Estimates, from a fitted model

# ML-estimated Debye temperature [K]; ML-estimated highest phonon frequency [cm⁻¹]; ML-estimated linear thermal expansion coefficient [ppm/°C]
LaAgIn2: 212, 158, 16.9
RhP: 415, 440, 10.1
Hf$_{0.85}$Sc$_{0.15}$: 240, 158, 6.8
La$_3$Pd$_4$Ge$_{3.9}$Sb$_{0.1}$: 254, 210, 13.6
TbMoP$_2$: 427, 389, 9.5
NdMnGe$_2$: 299, 257, 14.6
Ba4MgCr2Cu2O10: 365, 696, 10.4
YbTi2: 230, 229, 11.9